Machine-learning estimates for known or invented materials.

ML-r2SCAN+rVV10 run on BaLaRh (No. 164) finished: unscreened plasma energy of free electrons = 2.4 eV
ML-HSE06 hybrid DFT run on Al2Ge2O7 (P43212) finished: volume = 11 Å³/atom
ML-r2SCAN meta-GGA run on GaPSe2S2 (P222), at 300 K finished: median free path (heat carriers) = 29 nm
ML-r2SCAN meta-GGA run on LiPd6Te (No. 225) finished: reflectance (633 nm) = 60 %
ML-r2SCAN meta-GGA run on yttrium oxyselenide (Y2O2Se) (No. 164) finished: highest longitudinal phonon frequency at gamma = 549 cm-1
ML-r2SCAN meta-GGA run on Ba6La2Fe9Ni3Sb16Ru4 (Cm) finished: lowest plasma frequency = 0.7 eV
ML-r2SCAN meta-GGA run on SrNiSb (No. 186) finished: interband ε2 (5 eV) = 6.5
ML-r2SCAN+rVV10 shifted to the HSE06 gap run on Rb2ZnAt4 (No. 14) finished: refractive index at 589 nm = 2.1
ML-r2SCAN meta-GGA run on Na2B2SeTe3 (P3) finished: electron Frohlich coupling = 1.5
ML-r2SCAN+U run on BaScCuCoO5 (No. 99) finished: elastic constant (C13) = 62 GPa
ML-r2SCAN meta-GGA run on Ni4GeB (P21/m) finished: rms Fermi velocity = 3.5 ×10⁵ m/s
ML-r2SCAN+rVV10 run on CuSc2InS4 (No. 10), at T = 300 K finished: median lifetime (heat carriers) = 1.4 ps
ML-r2SCAN meta-GGA run on Hf6Mn4ZnSn2Ru2 (No. 9) finished: largest spin moment within a sphere = 3.5 μB
ML-r2SCAN shifted to the HSE06 gap run on CdHf2H10 (No. 15) finished: efficiency of an ideal solar cell 0.5 μm thick by direct absorption = 3 %
ML-r2SCAN shifted to the HSE06 gap with spin–orbit coupling run on Te16H36Br8N4O4Hg3 (No. 2) finished: onset of direct absorption at 1 per μm = 2.1 eV
ML-r2SCAN meta-GGA run on LaPt2Au10 (No. 69) finished: interband ε2 (5 eV) = 6.0